Surrogate-model predictions

Q: What does ML-predicted r2SCAN+rVV10 give for a cubic VH₂(111)/fcc Cu(100) stack?
A: The separation work is 2.6 J/m².